formula, method, remark, VBM of the first layer relative to the second layer [eV]
In0.25Al0.75P/AlAs0.8125P0.1875 on GaAs(001), ML-HSE06 with spin–orbit coupling, this method failed a lab check, -0.21
Al0.0625Ga0.9375As0.3125P0.6875/In0.4375Ga0.5625P on GaAs(001), ML-HSE06 with spin–orbit coupling, this method failed a lab check, 0.24
"In0.75Al0.25As0.375P0.625–Al0.25In0.75As heterointerface, coherently strained to (001)-oriented InP", ML-HSE06 with spin–orbit coupling, this method failed a lab check, -0.31
"MgSe–InP0.9375As0.0625 heterointerface, coherently strained to (001)-oriented Zn0.575Cd0.425Se", ML-HSE06 with spin–orbit coupling, this method failed a lab check, -1.42
"Ga0.25In0.75As–In0.875Ga0.125As0.5P0.5 heterointerface, coherently strained to (001)-oriented In0.875Ga0.125P", ML-HSE06 with spin–orbit coupling, this method failed a lab check, 0.24
"Si0.84375Ge0.0625Sn0.09375–Ge heterointerface, coherently strained to (001)-oriented Si0.4375Ge0.5625", ML-HSE06 with spin–orbit coupling, this method failed a lab check, -0.59
"AlSb0.25As0.75–Cd0.1875Mg0.8125S0.9375Te0.0625 heterointerface, coherently strained to (001)-oriented In0.5Al0.5As", ML-HSE06 with spin–orbit coupling, this method failed a lab check, 1.61
"In0.25Al0.625Ga0.125As0.25P0.75–Al0.1875In0.8125P heterointerface, coherently strained to (110)-oriented InP", ML-HSE06 with spin–orbit coupling, this method failed a lab check, 0.08
"Ga0.4375In0.5625As–In0.5Al0.3125Ga0.1875As0.875P0.125 heterointerface, coherently strained to (001)-oriented InP", ML-HSE06 with spin–orbit coupling, this method failed a lab check, 0.21
"GaSb–Al0.9375Ga0.0625As0.25Sb0.75 heterointerface, coherently strained to (001)-oriented Al0.875Ga0.125Sb", ML-HSE06 with spin–orbit coupling, this method failed a lab check, 0.49
"Ga0.625Al0.375As–AlSb0.25As0.75 heterointerface, coherently strained to (001)-oriented InP", ML-HSE06 with spin–orbit coupling, this method failed a lab check, 0.15
InP/Al0.125Ga0.875As0.75Sb0.25 on InP(001), ML-HSE06 with spin–orbit coupling, this method failed a lab check, -0.69
In0.875Al0.125As/In0.5Al0.5As0.625P0.375 on In0.375Al0.625As(110), ML-HSE06 with spin–orbit coupling, this method failed a lab check, 0.55
In0.375Ga0.625As0.4375P0.5625/Hg0.625Mg0.375S0.75Te0.25 on ZnTe(001), ML-HSE06 with spin–orbit coupling, this method failed a lab check, 0.56
"Ga0.6875In0.3125As–Al0.25Ga0.75As0.625P0.375 heterointerface, coherently strained to (001)-oriented GaAs", ML-HSE06 with spin–orbit coupling, this method failed a lab check, 0.39
"GaSb–InSb0.5625P0.4375 heterointerface, coherently strained to (110)-oriented In0.3Ga0.7As", ML-HSE06 with spin–orbit coupling, this method failed a lab check, 0.22
"InP–ZnTe0.8125Se0.1875 heterointerface, coherently strained to (001)-oriented InP", ML-HSE06 with spin–orbit coupling, this method failed a lab check, -0.41
"AlSb0.25P0.75–Ge heterointerface, coherently strained to (001)-oriented In0.25Ga0.75As", ML-HSE06 with spin–orbit coupling, this method failed a lab check, -0.96
"ZnSe0.75S0.25–Al0.3125In0.6875P heterointerface, coherently strained to (001)-oriented GaAs", ML-HSE06 with spin–orbit coupling, this method failed a lab check, -0.43
"CdSe–Zn0.75Hg0.25Te heterointerface, coherently strained to (001)-oriented ZnTe", ML-HSE06 with spin–orbit coupling, this method failed a lab check, -0.96
"Ga0.3125Al0.6875N–In0.125Al0.125Ga0.75N heterointerface, coherently strained to (0001)-oriented ZnO", ML-HSE06 with spin–orbit coupling, this method failed a lab check, -0.32
In0.75Ga0.25As/In0.9375Ga0.0625P on GaP(110), ML-HSE06 with spin–orbit coupling, this method failed a lab check, 0.59
ZnS0.75Te0.25/GaAs0.1875P0.8125 on GaAs(001), ML-HSE06 with spin–orbit coupling, this method failed a lab check, -0.41
"ZnTe0.6875Se0.3125–InP heterointerface, coherently strained to (001)-oriented InP", ML-HSE06 with spin–orbit coupling, this method failed a lab check, 0.31
"Cd0.6875Hg0.3125S–In0.8125Al0.1875P0.75Sb0.25 heterointerface, coherently strained to (001)-oriented AlAs", ML-HSE06 with spin–orbit coupling, this method failed a lab check, -1.21
Al0.9375Ga0.0625Sb/InAs on ZnTe(001), ML-HSE06 with spin–orbit coupling, this method failed a lab check, 0.27
"Ga0.6875In0.3125As–Ga0.75In0.25P heterointerface, coherently strained to (110)-oriented InP", ML-HSE06 with spin–orbit coupling, this method failed a lab check, 0.24
"InP–In0.75Al0.125Ga0.125As heterointerface, coherently strained to (001)-oriented InP0.875Sb0.125", ML-HSE06 with spin–orbit coupling, this method failed a lab check, -0.33
Ge/In0.125Al0.1875Ga0.6875As on GaAs(001), ML-HSE06 with spin–orbit coupling, this method failed a lab check, 0.62
GaAs0.25P0.75/In0.4375Al0.4375Ga0.125P on GaAs(001), ML-HSE06 with spin–orbit coupling, this method failed a lab check, 0.52
"GaSb0.5As0.5–In0.25Ga0.75As0.75P0.25 heterointerface, coherently strained to (001)-oriented AlAs0.25Sb0.75", ML-HSE06 with spin–orbit coupling, this method failed a lab check, 0.24
In0.5Ga0.5P/InAs0.8125Sb0.1875 on In0.36Ga0.64As(110), ML-HSE06 with spin–orbit coupling, this method failed a lab check, -0.90